1. a-Y0.6Si0.4O1.7/GaN gate stack: ML-r2SCAN with hybrid band edges (remark: a learned potential made the glass; this method failed a lab check) conduction-band edge of Y0.6Si0.4O1.7 above that of GaN 2.5 eV
2. NaMo6Te8 (space group R-3, #148): ML-r2SCAN enthalpy of formation -0.4 eV/atom
3. Y3Zr on a-ZrO2, interfacial oxygen 2 nm⁻²: ML-r2SCAN (remark: a learned potential made the glass; this method failed a lab check) effective workfunction Φ_eff 3.5 eV
4. Bi2Ru2O7 (space group C2/m): ML-r2SCAN mh 1.8 mₑ
5. Ca2CdZn2Se5 (space group P-1, #2), (-112) facet: ML-r2SCAN+rVV10 E_vac − E_VBM 5.5 eV
6. a-Fe–Co–Zr (49 at.% Fe, 45 at.% Co and 6 at.% Zr): ML-r2SCAN (remark: a learned potential made the glass; the modulus is about 15% above a fully relaxed glass's) modulus of elasticity 150 GPa
7. Mg5SnV12O36 (space group C2/m, #12): ML-r2SCAN G 42 GPa
8. DyMn4Si2 (space group P42/mnm, #136): ML-HSE06 enthalpy of formation -0.5 eV/atom